{"formula": "film of NbPd3(001) on Ca4As2O(101), coincidence cell 3", "xc": "ML-r2SCAN+rVV10", "shortest distance across the interface [Å]": 2.52}
{"formula": "Cmcm SrSn(010) on Fm-3m Ca(111)", "xc": "ML-r2SCAN+rVV10", "shortest distance across the interface [Å]": 3.32}
{"formula": "Immm V3B4(001) on R-3m Sr2NBr(0001)", "xc": "ML-r2SCAN+rVV10", "shortest distance across the interface [Å]": 2.51}
{"formula": "film of BaMgF4(010) on cubic HfO2(110), coincidence cell 2", "xc": "ML-r2SCAN+rVV10", "shortest distance across the interface [Å]": 2.18}
{"formula": "I4/m Hf5Te4(110) on P4/nmm AgMnAs(001)", "xc": "ML-r2SCAN+rVV10", "shortest distance across the interface [Å]": 2.72}
{"formula": "film of SrY2O4(001) on CaBr2(010)", "xc": "ML-r2SCAN+rVV10", "shortest distance across the interface [Å]": 2.25}
{"formula": "film of PaIr3(100) on hexagonal MoS2(0001)", "xc": "ML-r2SCAN+rVV10", "shortest distance across the interface [Å]": 2.34}
{"formula": "film of cubic GeTe(100) on cubic NbN(100)", "xc": "ML-r2SCAN+rVV10", "shortest distance across the interface [Å]": 2.79}